# Learned estimates of DFT results for materials that may not exist

Formula  Symmetry  Theory  Average imaginary part of the interband relative permittivity (800–2500 nm)
Ba5SrGa4  C2/m  ML-r2SCAN  24.7
Sc₃TaPO  P2₁/m  ML-r2SCAN  22.7
WRe₃  P6₃/mmc  ML-r2SCAN  41.4
Sr₂AgAl₃  P3m1  ML-r2SCAN  26.7
Ti₄IrC₂  Cmcm  ML-r2SCAN  40.1
CaZrRh2Al4  Amm2  ML-r2SCAN  33.6
Sc₄PdMg₂Zn  R3̄m  ML-r2SCAN  28.3
Zr₂PdZn₁₆  R3m  ML-r2SCAN  45.1
CaScMgGa  F4̄3m  ML-r2SCAN  33.8
ZrFe8Al4  I4/mmm  ML-r2SCAN  47.3
Sc₂AgAl  Fm3̄m  ML-r2SCAN  22.9
SrCaPd₂Si₂  P3̄m1  ML-r2SCAN  15.4
Ga₂VCo  Fm3̄m  ML-r2SCAN  21.1
Ta14Ti25In5Co21Rh2  Immm  ML-r2SCAN  37.1
HfNb₂Bi  P4₂/mmc  ML-r2SCAN+rVV10  41.2
Ti2AgGa4Al  Pmma  ML-r2SCAN  28.6
Hf4PdSi3  P4/mmm  ML-r2SCAN  37.3
MgTiIr₄Al₂  P4/mmm  ML-r2SCAN  25.1
Ba₂MgSbO₆  C2/m  ML-r2SCAN  2.9
CaTi₂Zn₉W₄  P6/mmm  ML-r2SCAN  38.6
Au₇Hg₃  C2/m  ML-r2SCAN  32.4
Ac₄Sb₈AsSe₄  Pmmn  ML-r2SCAN+rVV10  16.8
Nb₂MoZn₆  R3̄m  ML-r2SCAN  36.9
YVAl₆  P4/mmm  ML-r2SCAN  36.5
Cd3In3Cu11Pt5  P-1  ML-r2SCAN  43.4
HfTiCoRh  P3m1  ML-r2SCAN  34.9
SmTiGe  P4/nmm  ML-r2SCAN  19.1
ScZrMn  P-3m1  ML-r2SCAN  40.8
Gd₂Nb₃Sb₂As  P321  ML-r2SCAN  28.0
Cu₅S₇  C2/m  ML-r2SCAN  17.3
Y₈SnAs₃Te₄  R3̄m  ML-r2SCAN+rVV10  2.8
Mg2Pd2Ga  C2/c  ML-r2SCAN  46.0